crystal  symmetry  system  theory  remark  result
Cu7GaAl6O14  R-3  F on O's site  an ML model of the study of a defect (r2SCAN, against HSE06's band edges, with one trapped carrier's self-interaction removed)  further charges may be stable  defect's formation energy in mid-gap, under the growth that favours it 2.15 eV
Hg2ZnTe3  Cc  Te on Hg's site, in the growth that favours it most  ML-r2SCAN+rVV10 with HSE06 band edges  further charges may be stable  formation energy with Fermi level in mid gap 1.42 eV
BaSrCaP2  No. 36  Si replacing P (Si_P), in the growth that favours it most  ML-r2SCAN with HSE06 band edges  further charges may be stable  formation energy with Fermi level in mid gap 1.26 eV
MgZnSe2  No. 122  As replacing Se (As_Se), in the growth that favours it most  ML-r2SCAN+rVV10 with HSE06 band edges  further charges may be stable  formation energy with Fermi level in mid gap 1.06 eV
Cu3PSe3S  No. 31  Al at an interstitial site (Al_i)  an ML model of the study of a defect (r2SCAN, against HSE06's band edges)  further charges may be stable  defect's formation energy in mid-gap, under the growth that favours it 3.83 eV
In7GeIrO8  No. 216  H at an interstitial site (H_i), in the growth that favours it most  ML-r2SCAN with HSE06 band edges  further charges may be stable  formation energy with Fermi level in mid gap 0.20 eV
KAg2YSi6O15  Imma  K vacancy, in the growth that favours it most  ML-r2SCAN with HSE06 band edges  further charges may be stable  formation energy with Fermi level in mid gap 0.14 eV
indium monoantimonide  No. 186  Au replacing In (Au_In)  an ML model of the study of a defect (r2SCAN+rVV10, against HSE06's band edges)  further charges may be stable  defect's formation energy in mid-gap, under the growth that favours it 1.48 eV
In2TeSe4  I4/m  Sb on Te's site  an ML model of the study of a defect (r2SCAN+rVV10, against HSE06's band edges)  further charges may be stable  defect's formation energy in mid-gap, under the growth that favours it 0.85 eV
SrAg2GeS4  No. 154  Ag vacancy (V_Ag), in the growth that favours it most  ML-r2SCAN with HSE06 band edges  further charges may be stable  formation energy with Fermi level in mid gap -0.30 eV
NaBi5Nb4O18  No. 8  H at an interstitial site (H_i)  an ML model of the study of a defect (r2SCAN, against HSE06's band edges)  further charges may be stable  defect's formation energy in mid-gap, under the growth that favours it 0.10 eV
Bi2OS2  No. 36  O self-interstitial (O_i)  an ML model of the study of a defect (r2SCAN, against HSE06's band edges)  further charges may be stable  defect's formation energy in mid-gap, under the growth that favours it 1.14 eV
Ga4AlSb5  R3m  Mg on Al's site, in the growth that favours it most  ML-r2SCAN+rVV10 with HSE06 band edges  further charges may be stable  formation energy with Fermi level in mid gap 0.29 eV
lithium calcium germanate  No. 121  Te replacing Ge (Te_Ge), in the growth that favours it most  ML-r2SCAN with HSE06 band edges  further charges may be stable  formation energy with Fermi level in mid gap 2.71 eV
CaLa2Te4  I-42d  Ca on La's site, in the growth that favours it most  ML-r2SCAN with HSE06 band edges  further charges may be stable  formation energy with Fermi level in mid gap 0.01 eV
germanium(II) selenide  No. 62  H at an interstitial site (H_i)  an ML model of the study of a defect (r2SCAN+rVV10, against HSE06's band edges)  further charges may be stable  defect's formation energy in mid-gap, under the growth that favours it 1.63 eV
AsIO5  Cc  Te on As's site  an ML model of the study of a defect (r2SCAN, against HSE06's band edges)  further charges may be stable  defect's formation energy in mid-gap, under the growth that favours it 0.87 eV
Cs2MgZnAs2  No. 115  H at an interstitial site (H_i)  an ML model of the study of a defect (r2SCAN+rVV10, against HSE06's band edges)  further charges may be stable  defect's formation energy in mid-gap, under the growth that favours it 1.34 eV
iridium disulphide  No. 62  Cl replacing S (Cl_S), in the growth that favours it most  ML-r2SCAN with HSE06 band edges  further charges may be stable  formation energy with Fermi level in mid gap 0.71 eV
magnesium telluride  No. 186  Mn replacing Mg (Mn_Mg)  an ML model of the study of a defect (r2SCAN, against HSE06's band edges, with one trapped carrier's self-interaction removed)  further charges may be stable  defect's formation energy in mid-gap, under the growth that favours it 0.05 eV
BaPdSe2  Cmcm  interstitial Se, in the growth that favours it most  ML-r2SCAN+rVV10 with HSE06 band edges  further charges may be stable  formation energy with Fermi level in mid gap 1.00 eV
BiGaO3  No. 161  O self-interstitial (O_i), in the growth that favours it most  ML-r2SCAN with HSE06 band edges  further charges may be stable  formation energy with Fermi level in mid gap 2.52 eV
NaInZrSe3  No. 63  N replacing Se (N_Se), in the growth that favours it most  ML-r2SCAN with HSE06 band edges  further charges may be stable  formation energy with Fermi level in mid gap 0.96 eV
Zn2Sn2As3P  No. 5  Sn vacancy (V_Sn), in the growth that favours it most  ML-r2SCAN with HSE06 band edges  further charges may be stable  formation energy with Fermi level in mid gap 1.79 eV
barium aluminum oxide  No. 4  Ga replacing Ba (Ga_Ba), in the growth that favours it most  ML-r2SCAN with HSE06 band edges  further charges may be stable  formation energy with Fermi level in mid gap 2.21 eV
Ba2PdS2F2  No. 63  Te replacing F (Te_F)  an ML model of the study of a defect (r2SCAN+rVV10, against HSE06's band edges)  further charges may be stable  defect's formation energy in mid-gap, under the growth that favours it 3.13 eV
BeSc2Te4  No. 62  Be-on-Te antisite (Be_Te), in the growth that favours it most  ML-r2SCAN with HSE06 band edges  further charges may be stable  formation energy with Fermi level in mid gap 3.01 eV
Ca3Ti2O7  Cmc21  F on O's site, in the growth that favours it most  ML-r2SCAN with HSE06 band edges  further charges may be stable  formation energy with Fermi level in mid gap -1.93 eV
Mg2GeO4  Fd-3m  F on O's site, in the growth that favours it most  ML-r2SCAN with HSE06 band edges  further charges may be stable  formation energy with Fermi level in mid gap 0.58 eV
MgZn2Te3  Cc  interstitial H  an ML model of the study of a defect (r2SCAN+rVV10, against HSE06's band edges)  further charges may be stable  defect's formation energy in mid-gap, under the growth that favours it 1.86 eV
CaBi6V4O20  No. 2  Li replacing Ca (Li_Ca), in the growth that favours it most  ML-r2SCAN with HSE06 band edges  further charges may be stable  formation energy with Fermi level in mid gap 0.08 eV
PtS  P42/mmc  Ca on Pt's site, in the growth that favours it most  ML-r2SCAN with HSE06 band edges  further charges may be stable  formation energy with Fermi level in mid gap 1.16 eV